Properties predicted by machine learning for known or invented materials.

crystal, functional, remark, work of separation [J/m²]
Ni (001)/Nb-terminated NbB₂ (0001) stack, ML-r2SCAN+rVV10, this method failed a lab check, 5.61
Mo (110)/Ti-terminated CaTiO₃ (010) stack, ML-r2SCAN+rVV10, this method failed a lab check, 2.20
La (111)/LaInO₃ (010) stack, ML-r2SCAN+rVV10, this method failed a lab check, 3.62
Ca (001)/Nb₂O₅ (111) stack, ML-r2SCAN+rVV10, this method failed a lab check, 2.45